Properties predicted by machine learning for known or invented materials (not calculations).

Within ML-DFT (r2SCAN), amorphous Ta0.97Hf0.03O2.485 (remark: a learned potential made the glass) is found to have a total dielectric constant (electronic + ionic) of 19.3.
amorphous Al0.34Si0.33B0.33O1.665 was studied in ML-DFT (r2SCAN) (remark: a learned potential made the glass), where its total dielectric constant (electronic + ionic) equals 4.70.
amorphous B0.41Si0.33Ge0.26O1.795 was studied in ML-DFT (r2SCAN) (remark: a learned potential made the glass), where its total dielectric constant (electronic + ionic) equals 4.12.
amorphous Sb0.12Te0.34Se0.54 was studied in ML-DFT (r2SCAN) (remark: a learned potential made the glass), where its total dielectric constant (electronic + ionic) equals 26.2.
amorphous Bi0.81Pb0.19O1.405 was studied in ML-DFT (r2SCAN) (remark: a learned potential made the glass), where its total dielectric constant (electronic + ionic) equals 23.4.
amorphous B0.31Se0.54H0.15 (1.946 g/cm3) was studied in ML-DFT (r2SCAN) (remark: a learned potential made the glass), where its total dielectric constant (electronic + ionic) equals 7.6.
amorphous La29Mg71 at 2.563 g/cm³ was studied in ML-DFT (r2SCAN) (remark: a learned potential made the glass), where its total dielectric constant (electronic + ionic) equals 16.7.
Within ML-DFT (r2SCAN), amorphous Ti0.66Nb0.2Bi0.14O2.03 (remark: a learned potential made the glass) is found to have a total dielectric constant (electronic + ionic) of 31.3.
Within ML-DFT (r2SCAN), amorphous La0.95Ca0.05O1.475 (remark: a learned potential made the glass) is found to have a total dielectric constant (electronic + ionic) of 25.9.
Within ML-DFT (r2SCAN), amorphous Al0.62Si0.21Ti0.1La0.07O1.655 (remark: a learned potential made the glass) is found to have a total dielectric constant (electronic + ionic) of 9.5.
Within ML-DFT (r2SCAN), amorphous Si0.44Y0.35B0.14Nb0.07O1.79 (remark: a learned potential made the glass) is found to have a total dielectric constant (electronic + ionic) of 9.5.
amorphous Zr0.44Al0.3Ta0.26O1.98 was studied in ML-DFT (r2SCAN) (remark: a learned potential made the glass), where its total dielectric constant (electronic + ionic) equals 17.8.